Neural-network predictions (not calculations):

Within ML-rev-vdW-DF2, CuMgGaTe3 (Cc) is found to have a density of 5.14 g/cm³.

trigonal Ga4Se5Zn (P-3m1) was studied in ML-DFT (r2SCAN), where its net moment equals 0.000 μB per atom.

the tetragonal Ba2SnO4(001)/cubic SrO(100) interface was studied in ML-r²SCAN+rVV10, where its shortest distance across equals 2.63 Å.

Within ML-DFT (r2SCAN), cubic Ba2O7Sb2 (Fd-3m) is found to have an estimated gap slope with log volume of -7.96 eV.